Calculated results with some random noise added

{"formula": "m-HfO2", "case": "complex of a Si_Hf substitution and interstitial F", "xc": "approximate HSE06", "remark": "Si_Hf–F_i(+2) can rearrange into a lower defect; the host may rearrange around Si_Hf–F_i(0); Si_Hf–F_i can rearrange into a lower defect; the host may rearrange around Si_Hf–F_i(+2)", "transition level above valence band (+2/0) [eV]": 0.21}
{"formula": "hexagonal GaN", "case": "1NN complex of the C_N substitutional defect with substitutional Li on the Ga site", "xc": "approximate HSE06", "remark": "C_N–Li_Ga can rearrange into a lower defect", "transition level above valence band (+1/-2) [eV]": 1.48}
{"formula": "4H-SiC", "sg": "P63mc", "case": "Al occupying one Si site in the first coordination shell of the O-on-C substitution", "xc": "approximate HSE06", "energy gain upon Al_Si(-1) + O_C(0) → Al_Si–O_C(-1) [eV]": 1.22}